Machine-learning estimates for possibly hypothetical materials (not simulated directly):

Q: What does ML-r2SCAN give for Mg2Ni5SiB2 (No. 127)?
A: The Debye characteristic temperature is 534 K.

Task: estimate the ML-HSE06 result for Rb5BrCl2O (P21/c).
Answer: predicted band gap with SOC 2.50 eV